| compound | symmetry | system | method | remark | result |
|---|---|---|---|---|---|
| BaBi2Te4 | Fddd | Bi on Te's site, in the growth that favours it most | ML-r2SCAN+rVV10 with HSE06 band edges | further charges may be stable | formation energy with the Fermi level at midgap 0.76 eV |
| ZrO$_2$ | Pca2$_1$ | $\mathrm{Co_{Zr}}$ defect | an ML model of the study of a defect (r2SCAN, against HSE06's band edges, with one trapped carrier's self-interaction removed) | further charges may be stable | defect formation energy E$_f$ (E$_F$ at midgap, most favorable chemical potentials) 0.96 eV |
| ZrCaO$_3$ | Pnma | $\mathrm{Ag_{i}}$ defect | an ML model of the study of a defect (r2SCAN, against HSE06's band edges) | further charges may be stable | defect formation energy E$_f$ (E$_F$ at midgap, most favorable chemical potentials) 4.44 eV |
| AlLiO$_2$ | Pna2$_1$ | $\mathrm{Al_{i}}$ defect, in the growth limit that most favours this defect | ML-r2SCAN with HSE06 band edges | further charges may be stable | formation energy with the Fermi level at midgap 1.86 eV |
| TlRbSO₄ | Cmcm | antisite rubidium on the thallium sublattice, defect formation energy minimized over growth conditions | ML-r2SCAN with HSE06 band edges | further charges may be stable | formation energy with the Fermi level at midgap 0.02 eV |
| DyPtSb | F-43m | C on Sb's site, in the growth that favours it most | ML-r2SCAN with HSE06 band edges | further charges may be stable | formation energy with the Fermi level at midgap 4.69 eV |
| Ba2CdO3 | Immm | Sb on O's site, in the growth that favours it most | ML-r2SCAN with HSE06 band edges | further charges may be stable | formation energy with the Fermi level at midgap 4.12 eV |
| PtN$_2$ | P2$_1$/c | $\mathrm{H_{i}}$ defect | an ML model of the study of a defect (r2SCAN, against HSE06's band edges) | further charges may be stable | defect formation energy E$_f$ (E$_F$ at midgap, most favorable chemical potentials) 2.86 eV |
| AlGa$_3$P$_4$ | I-42m | $\mathrm{H_{i}}$ defect, in the growth limit that most favours this defect | ML-r2SCAN with HSE06 band edges | further charges may be stable | formation energy with the Fermi level at midgap 2.21 eV |
| Mg2SiO4 | Pbam | interstitial Mg, in the growth that favours it most | ML-r2SCAN with HSE06 band edges | further charges may be stable | formation energy with the Fermi level at midgap 4.50 eV |
| Be$_2$Ge$_2$AsP$_3$ | C2 | $\mathrm{F_{i}}$ defect | an ML model of the study of a defect (r2SCAN, against HSE06's band edges) | further charges may be stable | defect formation energy E$_f$ (E$_F$ at midgap, most favorable chemical potentials) 3.21 eV |
| W2NF9 | P21/c | interstitial Sc | an ML model of the study of a defect (r2SCAN+rVV10, against HSE06's band edges) | further charges may be stable | defect formation energy E$_f$ (E$_F$ at midgap, most favorable chemical potentials) 0.31 eV |